# ML estimates for possibly hypothetical materials (not calculations)

At the ML-DFT-r2SCAN level, Nd5O2NS4 (space group P1) shows an elastic constant (C44) of 45.8 GPa.
At the ML-DD-r2SCANH with spin-orbit coupling level, Cd2Al4MgTe2O15 (space group P-1, triclinic) shows an excess of the least direct gap over the band gap by DD-r2SCANH of 0.058 eV.
According to ML-DD-RSH-CAM, a zinc-site vacancy (V_{Zn}) in AlBeZnAgTe4 (space group P2_1/c, monoclinic) (remark: further charges may be stable) has a transition level below conduction band (0/-1) of 2.35 eV.
According to ML-DFT-r2SCAN, W2Bi2ZnNa4Se9O3 (space group R-3m, rhombohedral) has an electron polaron mass of 1.17 m_e.